Estimated by a model fitted to DFT

## Im-3m Ta(100) on P4/mmm FePt(101)
ML-r²SCAN+rVV10 results
work of separation: 4.5 J/m²

## RhF3(01-12) [R-3c] with a Cu3Sn(100) [Pmmn] overlayer
ML-r²SCAN+rVV10 results
remark: this method failed a lab check: work of separation
work of separation: 1.84 J/m²

## Sm2O2Se(01-11) [P-3m1] with a MgIn2S4(100) [Fd-3m] overlayer
ML-r²SCAN+rVV10 results
work of separation: 0.58 J/m²

## I41/amd Mo2N(100) on Cmcm DyCl3(010)
ML-r²SCAN+rVV10 results
remark: this method failed a lab check: work of separation
work of separation: 0.84 J/m²

## YOF(0001) [R-3m] with a HoMg(110) [Pm-3m] overlayer
ML-r²SCAN+rVV10 results
remark: this method failed a lab check: work of separation
work of separation: 0.71 J/m²

## CuGaO2(01-12) [R-3m] with a Ni3P(110) [I-4] overlayer
ML-r²SCAN+rVV10 results
remark: this method failed a lab check: work of separation
work of separation: 1.21 J/m²

## Ir(111) [Fm-3m] with a Hf2Ge(211) [I4/mcm] overlayer
ML-r²SCAN+rVV10 results
work of separation: 4.95 J/m²

## CrSBr(001) [Pmmn] with a TaN(100) [Fm-3m] overlayer
ML-r²SCAN+rVV10 results
remark: this method failed a lab check: work of separation
work of separation: 0.54 J/m²

## Fdd2 Sr3P4(110) on Fm-3m AgBr(100)
ML-r²SCAN+rVV10 results
work of separation: 1.16 J/m²

## MgTe2(110) [Pa-3] with a BeSe(110) [F-43m] overlayer
ML-r²SCAN+rVV10 results
work of separation: 0.34 J/m²

## TaTe2(20-1) [C2/m] with a MnPt(110) [P4/mmm] overlayer
ML-r²SCAN+rVV10 results
work of separation: 1.34 J/m²

## P-3m1 SiTe2(10-10) on Fm-3m LiI(111)
ML-r²SCAN+rVV10 results
remark: this method failed a lab check: work of separation
work of separation: 0.23 J/m²